Estimates, from a fitted model

# ML-estimated Debye temperature Θ_D [K]
Zn₂La₃B₂N₃ = 349
Li₄Ba₃As₄ = 278
Ni₂TiO₄ (#62) = 573
SmO₂Ga = 330
Cu₁₆Pb₆Si₇ = 247
Cu0.04Ru1.96AuS = 251
Cu₂Ga = 340
RhCd₃ (#139) = 231
Ti₂ZnSr₂O₇ = 473
Cu₆Ge₄Pd₁₁ = 279
CuS₀.₃Te₃.₇Ir₂ = 161
Ba₀.₇₄Sr₀.₂₆Pb₃ = 129
PH3 = 235
Fe₂In₆Ba₇O₁₈ = 332
Y₀.₇₅Ho₀.₂₅ = 214
GePdIn = 243